Estimated by a model fitted to DFT

Al(111) on ZnO(10−10) was studied in surrogate r2SCAN+rVV10 (remark: this method failed a lab check: a work of adhesion's change between two substrates), where its interfacial cleavage energy equals 1.6 J/m^2.

Within surrogate r2SCAN+rVV10, cubic Li(110) on top of tetragonal ScVO4(110) (remark: this method failed a lab check: work of separation) is found to have a work of separation (WoS) of 1.7 J/m^2.

tetragonal Ba2CaWO6(001) on top of SiC(100) (F-43m) was studied in surrogate r2SCAN+rVV10, where its work of separation (WoS) equals 3.3 J/m^2.

I4/mcm CuAl2(110) on P4/nmm AgLaOS(001) was studied in surrogate r2SCAN+rVV10 (remark: this method failed a lab check: work of separation), where its work of separation (WoS) equals 1.9 J/m^2.